Properties predicted by machine learning for real and hypothetical materials (not simulated directly).

ML-r²SCAN gives the Nb10Ge6B (111) surface [P1] a vacuum work function of 4.10 eV.
ML-r²SCAN predicts that the (110) surface of CaLaCuAg [F-43m] has a vacuum work function of 2.81 eV.